Machine-learning estimates for known or invented materials (not first-principles results):

Crystal, Theory, Remark, Gate electrode EWF [eV]
CoGa/a-HfO2 gate stack, ML-r2SCAN meta-GGA, a learned potential made the glass; this method failed a lab check, 4.0
Cd3Be on amorphous Al2O3, ML-r2SCAN meta-GGA, a learned potential made the glass; this method failed a lab check, 3.8
Sr3Nb/a-HfO2 gate stack, ML-r2SCAN meta-GGA, a learned potential made the glass; this method failed a lab check, 3.2
PtZn/a-Al2O3 gate stack, ML-r2SCAN meta-GGA, a learned potential made the glass; this method failed a lab check, 4.3
Bi3Tl/a-ZrO2 gate stack, ML-r2SCAN meta-GGA, a learned potential made the glass; this method failed a lab check, 4.2
Y3Ir/a-SiO2 gate stack, ML-r2SCAN meta-GGA, a learned potential made the glass; this method failed a lab check, 3.1
"crystalline BiRu/a-HfO2 gate stack, with 7 interfacial O atoms per nm²", ML-r2SCAN meta-GGA, a learned potential made the glass; this method failed a lab check, 5.2
crystalline NbTaN2/a-HfO2 gate stack, ML-r2SCAN meta-GGA, a learned potential made the glass; this method failed a lab check, 4.5